Machine-learning estimates, not calculations

C (Fd-3m), first-neighbour pair formed by interstitial Ni and a single B atom replacing C by ML-estimated HSE06 -> binding energy (positive if they attract) (B_C(-1) + Ni_i(+1) + h⁺ → B_C–Ni_i(+1)) 1.82 eV
silicon, boron substituting for silicon paired with a F_Si substitution by ML-estimated HSE06 (remark: shallow levels aren't counted) -> energy of the +1/0 transition below the conduction band bottom 0.39 eV
monoclinic HfO2 (P21/c), Re_Hf-Se_O pair by ML-HSE06 -> binding energy of the +1 complex 0.65 eV
ZnS (F-43m), Ta on interstitial sites in the +3 charge state, zinc-blende by ML-predicted r2SCAN -> migration energy 1.3 eV
3C-SiC, complex of Ge on the C site and the C vacancy by estimated HSE06 -> reaction energy gain for Ge_C(0) + v_C(0) → Ge_C–v_C(0) 1.23 eV
wurtzite GaN, complex of a single Be interstitial and one As atom in place of a host Ga atom at nearest-neighbour separation by estimated HSE06 -> binding energy (positive if they attract) (As_Ga(+2) + Be_i(+2) → As_Ga–Be_i(+4)) -1.85 eV
alpha-SnO, Ta in place of one Sn atom beside B on the Sn site by estimated HSE06 -> energy lowering upon pairing, B_Sn(-1) + Ta_Sn(+1) → B_Sn–Ta_Sn(0) 0.39 eV
zinc-blende GaAs (F-43m), As on Ga's site next to Sn on Ga's site by estimated HSE06 (remark: shallow levels aren't counted) -> ε(+3/+2) referenced to the valence band edge 0.16 eV
hexagonal La2O3, interstitial Zr carrying total charge +4 by estimated r2SCAN -> diffusion barrier 1.83 eV
β-Ga2O3 (C2/m), substitutional Fe on the Ga site directly beside the Fe-on-Ga substitution by surrogate HSE06 -> binding energy for all-neutral constituents 0.1 eV
Ge-I, nearest-neighbour configuration of substitutional Zn on the Ge site and one Ag atom in place of a host Ge atom by ML-estimated HSE06 (remark: shallow levels aren't counted) -> (0/-1) level measured from the valence band maximum 0.09 eV
HfZrO4 (Pc), C on Zr's site next to interstitial H, an ordered alloy by ML-HSE06 -> binding energy in the neutral charge state 2.26 eV
β-Si3N4, nearest-neighbour configuration of a vacant Si site and Zn on the Si sublattice by ML-predicted HSE06 (remark: shallow levels aren't counted) -> transition level above valence band (0/-1) 1.29 eV
2H-WSe2 (P63/mmc), V_Se defect paired with substitutional In on the W site at nearest-neighbour distance by ML-estimated HSE06 -> complex binding energy for total charge -2 0.59 eV
ZnO, mobile interstitial N in charge state -1, wurtzite by ML-r2SCAN -> migration barrier 1.35 eV
α-Al2O3 (R-3c), single Fe atom replacing Al immediately neighbouring substitutional Cl on the O site by ML-predicted HSE06 (remark: shallow levels aren't counted) -> transition level for +1/0 relative to the VBM 3.59 eV